{"compound": "WO(PO4)", "space_group": "P212121", "method": "ML-hybrid DFT (HSE06)", "electronic part of the relative permittivity (εel)": 4.22}
{"compound": "Be1 La3 N4", "space_group": "No. 186", "method": "ML-DFT (r2SCAN)", "predicted energy gap [eV]": 0.00}
{"compound": "Cu1 N1 Tl1", "space_group": "No. 82", "method": "ML-DFT (r2SCAN)", "predicted energy gap [eV]": 0.00}
{"compound": "F12 Ge1 Mo2 O4 Ti1", "space_group": "No. 29", "method": "ML-r2SCAN+U+rVV10", "predicted energy gap [eV]": 3.83}